In place of calculations or measurements, all entries below give a machine-learned model's estimate of what the named method would yield. Some random noise has been added.

The table lists the ML-predicted HSE06 E_bind (positive means attraction) for neutral defects for Mn on Si's site next to interstitial Ta in diamond cubic Si (Fd-3m) as 2.0 eV.
The short answer is that the ML-predicted HSE06 binding energy of the complex for neutral pair from neutral constituents (positive = bound) for a Ba–Ag defect pair (Ba_Si–Ag_i) in zinc-blende Si0.5Ge0.5 (chemically ordered alloy) is 2.4 eV.
Using ML-predicted HSE06, we find that the binding energy (positive if they attract) (between neutral defects) for a defect pair of Hf-site Nb and Hf-site Ca in monoclinic HfO₂ is about 5.06 eV.
ML-predicted r2SCAN+rVV10 predicts the separation energy per unit area (after relaxation, impurity kept on the side that minimizes the energy) for the interface between RuAl(110) and MoB2(10-14) (rhombohedral MoB2 type) containing an amount of Mg equivalent to 0.50 ML (remark: this method has passed no lab check, and failed one on pairs that react) to be 2.7 J/m^2.
Q: What is the ML-predicted HSE06 pairing energy for neutral defects (> 0 is attractive) for the Fe–Co complex (Fe_Ga–Co_Ga) in zincblende gallium(III) arsenide? A: 0.4 eV.
Note on a close zinc Frenkel pair in cubic ZnS: binding energy (positive if they attract) (between neutral defects) with ML-predicted HSE06 is 6.38 eV.
Method: ML-predicted HSE06; property: E_bind for neutral pair from neutral constituents (energy released on pairing); structure: an arsenic–palladium defect pair (As_Si–Pd_Si) in silicon (Si); value: 1.7 eV.
For reference, the ML-predicted r²SCAN best-site segregation energy for interstitial N in the interfacial region of Hf5Si3/Ge(111) (remark: an idealized interface) is -3.2 eV.
